Estimated by a model fitted to DFT

{"compound": "Hf(0001)/SrZnO2(100) junction", "method": "ML-estimated r2SCAN+rVV10", "remark": "this method failed a lab check: work of separation", "ideal work of separation [J/m2]": 2.61}
{"compound": "Ni3Si(111)/V6C5(0001) junction", "method": "ML-estimated r2SCAN+rVV10", "ideal work of separation [J/m2]": 5.08}
{"compound": "Na(110)/LuMg(110) junction", "method": "ML-estimated r2SCAN+rVV10", "ideal work of separation [J/m2]": 0.95}
{"compound": "AlInAs2(100) [zincblende (110)]/NaHF2(01-12) junction", "method": "ML-estimated r2SCAN+rVV10", "ideal work of separation [J/m2]": 0.7}
{"compound": "α-W(110)/BeTe(100) junction", "method": "ML-estimated r2SCAN+rVV10", "remark": "this method failed a lab check: work of separation", "ideal work of separation [J/m2]": 2.16}
{"compound": "Cr5B3(101)/CoGe(110) junction", "method": "ML-estimated r2SCAN+rVV10", "ideal work of separation [J/m2]": 4.51}
{"compound": "Ti(10-11)/ZrSi(001) junction", "method": "ML-estimated r2SCAN+rVV10", "ideal work of separation [J/m2]": 3.74}
{"compound": "P-3m1 Sc2C(0001) on P-6m2 MoC(10-10)", "method": "ML-estimated r2SCAN+rVV10", "ideal work of separation [J/m2]": 4.74}
{"compound": "K2Pt(111)/GaS(0001) junction", "method": "ML-estimated r2SCAN+rVV10", "ideal work of separation [J/m2]": 0.28}
{"compound": "Cu2CdSnS4(001)/BaI2(100) junction", "method": "ML-estimated r2SCAN+rVV10", "ideal work of separation [J/m2]": 0.29}
{"compound": "cubic TaN(100)/CuPN2(101) junction", "method": "ML-estimated r2SCAN+rVV10", "remark": "this method failed a lab check: work of separation", "ideal work of separation [J/m2]": 2.41}
{"compound": "BaSnO3(100)/CuScO2(11-22) junction", "method": "ML-estimated r2SCAN+rVV10", "ideal work of separation [J/m2]": 2.2}
{"compound": "Ta2C(0001)/AlB2-type YSi2(10-11) junction", "method": "ML-estimated r2SCAN+rVV10", "ideal work of separation [J/m2]": 3.88}
{"compound": "Al3Sc(111)–HfO2(101) (tetragonal zirconia structure) interface", "method": "ML-estimated r2SCAN+rVV10", "remark": "this method failed a lab check: a work of adhesion's change between two substrates", "ideal work of separation [J/m2]": 1.3}
{"compound": "NiSi3P4(102)/Lu2Ti2O7(110) junction", "method": "ML-estimated r2SCAN+rVV10", "ideal work of separation [J/m2]": 0.63}
{"compound": "cubic ZnS(111)B/cubic C(111) junction", "method": "ML-estimated r2SCAN+rVV10", "ideal work of separation [J/m2]": 2.4}
{"compound": "Cu3Al(001)/NaTmS2(0001) junction", "method": "ML-estimated r2SCAN+rVV10", "remark": "this method failed a lab check: work of separation", "ideal work of separation [J/m2]": 0.55}
{"compound": "Ti4O5(101)/TaAs(001) junction", "method": "ML-estimated r2SCAN+rVV10", "ideal work of separation [J/m2]": 3.59}
{"compound": "HgF2(110)/InGaN2(100) [wurtzite (11-20)] junction", "method": "ML-estimated r2SCAN+rVV10", "ideal work of separation [J/m2]": 1.77}
{"compound": "Pm-3m ThRh3(110) on Fm-3m KH(110)", "method": "ML-estimated r2SCAN+rVV10", "remark": "this method failed a lab check: work of separation", "ideal work of separation [J/m2]": 1.66}
{"compound": "P6/mmm YGa2(0001) on Pnma Co2Si(001)", "method": "ML-estimated r2SCAN+rVV10", "ideal work of separation [J/m2]": 3.61}
{"compound": "MgAu(111)/CuPN2(100) junction", "method": "ML-estimated r2SCAN+rVV10", "remark": "this method failed a lab check: work of separation", "ideal work of separation [J/m2]": 3.25}
{"compound": "Mg2V2O7(001)/CsBr(110) junction", "method": "ML-estimated r2SCAN+rVV10", "ideal work of separation [J/m2]": 0.35}
{"compound": "Pb(110)/Ru(0001) junction", "method": "ML-estimated r2SCAN+rVV10", "ideal work of separation [J/m2]": 2.5}